# Approximate values from a learned model for materials that may not exist (not simulated directly)

crystal; symmetry; theory; unscreened plasma energy of the conduction electrons [eV]
Zr8Al3W2C6; C2/m; ML-r²SCAN; 2.5
PtSr3Eu; I4mm; ML-r2SCAN+rVV10; 1.8
GaTi6Sc4P5; P-31m; ML-r²SCAN; 2.4
Zr4YO5; Immm; ML-r²SCAN; 3.6
Mg7Sc2Sb3Pt19; R-3m; ML-r²SCAN; 3.1
PdMoMg2; P4/mmm; ML-r²SCAN; 4.7
YSn2; P-3m1; ML-r²SCAN; 5.2
Ba2Pt3FGa4; P-4m2; ML-r²SCAN; 4.1
CoFe3Cr2BSb3; P63/mmc; ML-r²SCAN; 2.4
CdCuNbTa; Pmmm; ML-r²SCAN; 5.0
FeCoSc4; P4/mcc; ML-r²SCAN; 2.2
Sr8Hg3Te4Mo2S6; R-3m; ML-r2SCAN+rVV10; 1.3
AlAg3P2; P21; ML-r2SCAN+rVV10; 1.7
Zn3Co4Zr2; C2/m; ML-r²SCAN; 2.8
Hf6CrAl2; P-1; ML-r²SCAN; 2.0
AuNi3Ca2Ge4; P-4m2; ML-r²SCAN; 5.0
RuFe3Ti2; P63/mmc; ML-r²SCAN; 2.9
Li2CaLa3; P4mm; ML-r²SCAN; 2.6
Ti8C3NS4; R-3m; ML-r²SCAN; 3.2
Fe8As; I4/mmm; ML-r²SCAN; 4.4
K4Hf4Sn4Pt3; Pmmn; ML-r²SCAN; 1.8
Y4GaSi7Ni8; P-3m1; ML-r²SCAN; 4.6
Th12Sc5Ge12Mo3Rh8; P3m1; ML-r²SCAN; 1.7
NiTi2Ge6; Cmmm; ML-r²SCAN; 3.4
CoSrP; P213; ML-r²SCAN; 1.8
Cu4ZnSi2; I4/mcm; ML-r²SCAN; 5.3
MgCu5; Cmmm; ML-r²SCAN; 8.6
NiMgC; P4/nmm; ML-r²SCAN; 4.8
FeNbInC; P-6m2; ML-r²SCAN; 2.8
TiNi2Zn; Fm-3m; ML-r²SCAN; 4.7
Fe12NbSi3; P4/mmm; ML-r²SCAN; 3.0
Fe2Zr4MgAs7; P1; ML-r²SCAN; 1.8